Rough figures, taken from calculations and perturbed at random

Task: estimate the approximate HSE06 result for the tungsten vacancy in bulk 2H-WSe2 (remark: at or just beyond a band edge in HSE06).
Answer: transition level below conduction band (+1/0) 1.88 eV